Neural-network predictions for real and hypothetical materials (not simulated directly).

* rhombohedral La$_{2}$ZrSc$_{2}$Cu$_{6}$Au$_{2}$ (space group R3m, rhombohedral): ML-r2SCAN modulus of rigidity 27.9 GPa
* orthorhombic intermetallic La$_{4}$ZnPtAu$_{2}$ (space group Pmm2, orthorhombic): ML-r2SCAN modulus of rigidity 15.9 GPa
* rhombohedral intermetallic Sc$_{2}$Au$_{4}$AlSn (space group R-3m, rhombohedral): ML-r2SCAN modulus of rigidity 20.0 GPa
* orthorhombic TiSb$_{38}$O$_{39}$ (space group Pmmm, orthorhombic): ML-r2SCAN modulus of rigidity 16.4 GPa